formula	symmetry	functional	electron density of states mass [m_e]
Rb2UZrO6	Fm-3m	ML-DFT (r2SCAN)	37
manganese vanadium gallium oxide MnVGaO6	P-31c	ML-r2SCAN+U	3.7
Cs5SeP4S12	P4_2/m	ML-r2SCAN+rVV10	4.5
CdZnSeS	Pca21	ML-DFT (r2SCAN)	0.143
CsZnAsSe3	P21/c	ML-r2SCAN+rVV10	2.26
SrAl2Si2S8	P-3c1	ML-DFT (r2SCAN)	1.57
C12Ca8S3	P-4m2	ML-r2SCAN+rVV10	1.60
LiTa2F11	Cmc21	ML-DFT (r2SCAN)	15.2
sodium lithium phosphide NaLi2P	Fm-3m	ML-DFT (r2SCAN)	0.94
Sr(GaH4)2	P4_2/m	ML-DFT (r2SCAN)	1.07
KBa7Ge5Bi2Sb3Te11	P1	ML-r2SCAN+rVV10	0.90
LiScBe2H8	P-3	ML-DFT (r2SCAN)	5.8
O14H8AgLi5	C2/c	ML-r2SCAN+rVV10	8.5
strontium gallium chromium oxide Sr4Ga6CrO16	I-4m2	ML-DFT (r2SCAN)	10.4
potassium copper fluoride K2CuF4	P2_1/c	ML-DFT (r2SCAN)	18.3
Si20H12F4N2	P2_1/c	ML-r2SCAN+rVV10	1.99
CdSe	I-4	ML-r2SCAN+rVV10	0.098
AsH4VBr3	P6_3	ML-r2SCAN+U+rVV10	7.7
beryllium cadmium mercury telluride Be2CdHg2Te5	P-1	ML-r2SCAN+rVV10	0.168
Li6Sc4RuPt3Br24	Pbam	ML-r2SCAN+rVV10	5.7
cesium nickel cadmium fluoride Cs3NiCd2F9	P-3m1	ML-DFT (r2SCAN)	0.50
SrAlIn2SnAs11	P1	ML-r2SCAN+rVV10	0.54
thallium iron iodide Tl3FeI5	Ibam	ML-r2SCAN+U+rVV10	7.7
Ge9H12S2O3	P-1	ML-r2SCAN+rVV10	2.04
francium manganese chloride Fr2Mn3Cl8	R-3m	ML-r2SCAN+U+rVV10	1.39
GeUCl6	R-3	ML-r2SCAN+U	7.3
BaPSe2F	P-1	ML-r2SCAN+rVV10	1.50
ScCrO2Br2	Pmm2	ML-r2SCAN+U+rVV10	2.8
RaSnN2	I-42d	ML-DFT (r2SCAN)	0.203
rubidium rhodium fluoride Rb2RhF6	Fm-3m	ML-DFT (r2SCAN)	12.8
Cd2Zn2SO3	C2	ML-r2SCAN+rVV10	0.143
ordered SnSe0.25S0.75	Pmn2_1	ML-r2SCAN+rVV10	0.70